Crystal; Functional; Remark; Young modulus [GPa]
amorphous Si0.52Al0.25P0.23O1.447N0.362; ML-r²SCAN+rVV10; a learned potential made the glass; 100
amorphous Pt49Nb31La20 oxide; ML-r²SCAN+rVV10; a learned potential made the glass; 71
amorphous Si0.94Al0.06O0.136N1.223; ML-r²SCAN+rVV10; a learned potential made the glass; 245
amorphous Ge17Ga19Te64; ML-r²SCAN+rVV10; a learned potential made the glass; 24.6
amorphous 61HfO2-39SrO (mol%); ML-r²SCAN+rVV10; a learned potential made the glass; 96
amorphous Co41B13Si18Ni28; ML-DFT (r2SCAN); "a learned potential made the glass; the modulus is about 15% above a fully relaxed glass's"; 161
amorphous 53.2Al2O3-22.2HfO2-19TiO2-5.6La2O3 (mol%); ML-r²SCAN+rVV10; a learned potential made the glass; 143
amorphous Sb6Se86Te8; ML-r²SCAN+rVV10; a learned potential made the glass; 13.3
amorphous 68.4ZnO-25.7La2O3-5.9Ta2O5 (mol%); ML-r²SCAN+rVV10; a learned potential made the glass; 84
amorphous Mo10Ag63Se27; ML-r²SCAN+rVV10; a learned potential made the glass; 46.6
amorphous W0.62B0.38O1.165N0.843; ML-r²SCAN+rVV10; a learned potential made the glass; 95
amorphous Ga11Ge7Te31S51; ML-r²SCAN+rVV10; a learned potential made the glass; 21.9
amorphous Zr0.73Al0.27O0.856N0.673; ML-r²SCAN+rVV10; a learned potential made the glass; 152
amorphous Mo76Ti17N7; ML-DFT (r2SCAN); "a learned potential made the glass; the modulus is about 15% above a fully relaxed glass's"; 160
amorphous 55Ta2O5-32.6WO3-12.4TiO2 (mol%); ML-r²SCAN+rVV10; a learned potential made the glass; 75
amorphous Hf23Si14Se40S23; ML-r²SCAN+rVV10; a learned potential made the glass; 33.3